A fitted model's guesses (not first-principles results).

We ran ML-r2SCAN+rVV10 on orthorhombic Ag-Ni-Pt compound Ag6NiPt (Amm2) and found that its Young's modulus is 103 GPa. When MoMn2GeN (C2/m) is calculated with ML-r2SCAN, the reflectance (450 nm) is 51.0 %.